Estimated by a model fitted to DFT

crystal & space group & case & method & result \\
\hline
m-ZrO2 & - & K at an interstitial site and interstitial Cr side by side & ML-HSE06 & binding energy in the neutral charge state 0.8 eV \\
HfZrO4 & Pc & Ca on Zr's site next to interstitial O, an ordered alloy & ML-HSE06 & charge-conserving binding energy for Ca_Zr(-2) + O_i(-2) → Ca_Zr–O_i(-4) 0.01 eV \\
tetragonal SrTiO3 & - & Ca on Sr's site next to interstitial Mn & ML-predicted HSE06 & neutral complex dissociation energy 0.05 eV \\
bixbyite In2O3 & Ia-3 & substitutional C on the In sublattice next to a Ti_In substitution & surrogate HSE06 & binding energy (positive if they attract) (Fermi level at the host's own trapped hole's level) 0.04 eV \\